Machine-learning estimates, not calculations

surrogate r2SCAN+rVV10 run on TaSi2(10-10)/PdHg(111) stack finished: work of separation = 3.1 J/m²
surrogate r2SCAN+rVV10 run on TiAl3(112)/Nb3Se4(10-10) stack finished: work of separation = 1.6 J/m²
surrogate r2SCAN+rVV10 run on Sr2ZnN2(001)/Rb2S(111) stack finished: work of separation = 0.3 J/m²
surrogate r2SCAN+rVV10 run on P63/mmc Mg(0001) on P63/mmc InSe(0001) (remark: this method failed a lab check: work of separation) finished: work of separation = 0.3 J/m²
surrogate r2SCAN+rVV10 run on Fe(110)/AlGaN2(010) [wurtzite (10-10)] stack (remark: this method failed a lab check: work of separation) finished: work of separation = 2.4 J/m²
surrogate r2SCAN+rVV10 run on Ni3Sn4(001)/VTc(100) stack finished: work of separation = 3.5 J/m²
surrogate r2SCAN+rVV10 run on R-3 Mo3Te4(01-12) on Pnma Sr3SiO(100) (remark: this method failed a lab check: work of separation) finished: work of separation = 1.2 J/m²
surrogate r2SCAN+rVV10 run on Ca(110)/ZrIr3(111) stack finished: work of separation = 2.6 J/m²
surrogate r2SCAN+rVV10 run on Pt(111)/HfW2(111) stack finished: work of separation = 6.3 J/m²
surrogate r2SCAN+rVV10 run on Ti3AlN(110)/TlInTe2(110) stack (remark: this method failed a lab check: work of separation) finished: work of separation = 2.7 J/m²
surrogate r2SCAN+rVV10 run on TiC(110) with a Tl(0001) overlayer (remark: this method has passed no lab check, and failed one on pairs that react) finished: work of separation = 1.8 J/m²
surrogate r2SCAN+rVV10 run on Sr(0001)/Tm(10-11) stack finished: work of separation = 1.4 J/m²
surrogate r2SCAN+rVV10 run on P6/mmm NbB2(0001) on P21/c Co2Al9(101) finished: work of separation = 4.5 J/m²
surrogate r2SCAN+rVV10 run on Ca(111)/Rh2P(111) stack finished: work of separation = 2.9 J/m²
surrogate r2SCAN+rVV10 run on Ti(10-10)/HfIr3(100) stack finished: work of separation = 6.5 J/m²
surrogate r2SCAN+rVV10 run on VNi3(001)/YbSi2(11-20) stack finished: work of separation = 3.3 J/m²